Surrogate-model predictions for materials that may not exist

ML-DFT-r2SCAN run on orthorhombic Ti6MgPt5 [Immm] finished: solar absorptivity of the opaque material = 40 %
ML-r2SCAN+rVV10 run on hexagonal Ba2PdCuBi2 [P-6m2] finished: solar absorptivity of the opaque material = 58 %